Surrogate-model predictions

crystal	space group	system	theory	remark	result
α-quartz SiO2	-	complex of carbon at an oxygen site and a Li_i interstitial	ML-HSE06	-	energy released by the reaction C_O(-1) + Li_i(+1) → C_O–Li_i(0) 1.79 eV
zinc-blende InP	F-43m	nearest-neighbor pair of P in place of one In atom and K substituting for In	surrogate HSE06	-	binding energy of the +2 complex 1.05 eV
bulk 2H-WSe2	-	complex of Zn replacing a W atom and a Li interstitial	ML-HSE06	-	binding energy (positive if they attract) (Zn_W(-1) + Li_i(+1) → Zn_W–Li_i(0)) 0.63 eV
wurtzite ZnO	P63mc	P on O's site next to a vacancy of Zn	ML-estimated HSE06	shallow levels aren't counted	energy of the +3/+2 transition above the valence band top 1.08 eV
SiGe, ordered as zinc blende (the real alloy is random)	-	interstitially diffusing Se with charge +1	estimated r2SCAN	-	diffusion barrier 1.29 eV
monoclinic HfO2	P21/c	Al at a site normally held by Hf immediately neighbouring I on the O sublattice	ML-estimated HSE06	shallow levels aren't counted	E(+2/0) − E_VBM 1.53 eV
3C-SiC	F-43m	C on the Si sublattice next to a single Ca atom replacing Si	ML-predicted HSE06	-	binding energy (positive if they attract) (Fermi level at the conduction band's bottom) 0.41 eV
InGaZnO4	P2/m	V_In vacancy beside scandium at a zinc site, an ordered alloy	ML-predicted HSE06	-	E_B (neutral) 1.91 eV
wurtzite GaN	-	first-neighbour pair formed by one Ni atom in an interstitial position and the Ge-on-Ga substitution	estimated HSE06	-	complex binding energy, Ge_Ga(+1) + Ni_i(0) → Ge_Ga–Ni_i(+1) 0.04 eV
silicon	-	extra, interstitial C atom paired with an extra, interstitial Cr atom	ML-predicted HSE06	-	reaction energy gain for C_i(-1) + Cr_i(+1) → C_i–Cr_i(0) 2.08 eV
h-BN	P63/mmc	single Ga atom replacing B with one B atom in place of a host N atom as its nearest neighbour	surrogate HSE06	-	charge-conserving binding energy for B_N(-1) + Ga_B(0) → B_N–Ga_B(-1) 0.8 eV
β-Ga2O3	-	1NN complex of substitutional Fe on the Ga site with a single Al atom replacing Ga	estimated HSE06	-	binding energy of the neutral pair 0 eV